Output of a DFT surrogate for possibly hypothetical materials

crystal, space group, theory, imaginary dielectric function ε_2 (interband only) at 1.5 eV
orthorhombic Cu6Pd6In, #71, ML-r2SCAN meta-GGA, 23.7
rhombohedral Sc4Ti3BMoO6, #166, ML-r2SCAN meta-GGA, 16.1
orthorhombic MnCo3, #59, ML-r2SCAN meta-GGA, 30.3
monoclinic Mg3Rh4Al7, #12, ML-r2SCAN meta-GGA, 22.2
trigonal Zr2NbNi5B2, #156, ML-r2SCAN meta-GGA, 25.9
La2TaAg3, P63/mmc, ML-r2SCAN meta-GGA, 29.3
orthorhombic La2Eu3Ga3Ge3Pt7, #38, ML-r2SCAN meta-GGA, 19.9
rhombohedral Mg3ZrRh4, #166, ML-r2SCAN meta-GGA, 20.4
monoclinic La5Sn4Ge10Sb6, #5, ML-r2SCAN meta-GGA, 32.5
rhombohedral Rb7TiGa42Ge8, #160, ML-r2SCAN meta-GGA, 33.6
tetragonal MoRh4, #87, ML-r2SCAN meta-GGA, 65
hexagonal La3In3Co2Pt, #189, ML-r2SCAN meta-GGA, 27.1
orthorhombic Ta8VFe2W, #74, ML-r2SCAN meta-GGA, 36.1
tetragonal Au3DySe4, #121, ML-r2SCAN meta-GGA, 5.12
tetragonal Cd2AuB2, #139, ML-r2SCAN meta-GGA, 23.3
tetragonal Rh4Pt5Zn, #123, ML-r2SCAN meta-GGA, 35.8
orthorhombic CaAl2Ga5, #71, ML-r2SCAN meta-GGA, 46.8
HfZr4Ga8C4N6, R-3m, ML-r2SCAN meta-GGA, 9.3
cubic Co2HfIn, #225, ML-r2SCAN meta-GGA, 16.6
tetragonal BaSn7, #123, ML-r2SCAN meta-GGA, 31.3
LaAu3Si2, P6/mmm, ML-r2SCAN meta-GGA, 19.0
Hf4C2BiSe, P-6m2, ML-r2SCAN meta-GGA, 23.6
orthorhombic RhGaBi, #63, ML-r2SCAN meta-GGA, 24.2
Ti2Mn2GaGeMo2, Pmm2, ML-r2SCAN meta-GGA, 31.1